Estimated by a model fitted to DFT

Q: What does estimated HSE06 give for interstitial P, q = +3 in orthorhombic Si2N2O?
A: The migration energy is 1.34 eV.

Task: estimate the ML-HSE06 result for interstitially diffusing Ru, q = 0 in SiC [F-43m] (3C).
Answer: migration barrier 2.35 eV

Q: What does ML-estimated r2SCAN give for Co migration by the interstitial mechanism in Cu2O [Pn-3m] (cuprite, charge +1)?
A: The migration barrier is 0.66 eV.

Task: estimate the ML-estimated r2SCAN result for Au on interstitial sites in the 0 charge state in C [Fd-3m] (diamond-cubic).
Answer: migration barrier 4.69 eV

Q: What does ML-estimated r2SCAN give for C substituting As and migrating via a As vacancy, q = -2 in AlAs (zinc-blende)?
A: The migration barrier is 2.59 eV.

Task: estimate the ML-HSE06 result for Ru on interstitial sites [0] in BN (hexagonal).
Answer: rate-limiting migration barrier 0.42 eV

Task: estimate the surrogate HSE06 result for As_S with a neighbouring V_S in charge state +1 in ZnS [F-43m] (zinc-blende).
Answer: long-range migration barrier 1.82 eV

Q: What does surrogate r2SCAN give for the -2 state of vacancy-mediated Ge_Ca (V_Ca partner) in CaF2 (fluorite-type)?
A: The long-range migration barrier is 1.74 eV.

Task: estimate the ML-predicted HSE06 result for S migration by the interstitial mechanism in Y3Al5O12 [Ia-3d] (garnet, charge +2).
Answer: migration barrier 1.3 eV

Task: estimate the surrogate r2SCAN result for B migration by the interstitial mechanism in GaSb [F-43m] (zinc-blende, charge -1).
Answer: energy barrier for diffusion (excluding formation) 0.71 eV

Task: estimate the surrogate r2SCAN result for mobile interstitial Nb [0] in θ-Al2O3.
Answer: kinetic barrier to long-range diffusion 0.57 eV

Q: What does surrogate HSE06 give for the -1 state of diffusing N interstitials in monoclinic ZrO2?
A: The energy barrier for diffusion (excluding formation) is 2.13 eV.

Q: What does ML-r2SCAN give for the interstitial W atom in charge state +6 in monoclinic HfO2?
A: The migration barrier is 2.44 eV.

Q: What does ML-estimated HSE06 give for the +1 state of Ta interstitial in HfZrO4 (ordered ferroelectric)?
A: The migration barrier is 2.14 eV.

Q: What does ML-predicted r2SCAN give for mobile interstitial Pd with charge +1 in In2O3 [Ia-3] (bixbyite)?
A: The migration barrier is 0.64 eV.

Q: What does estimated HSE06 give for interstitially diffusing W in charge state +1 in silicon?
A: The diffusion barrier is 1.81 eV.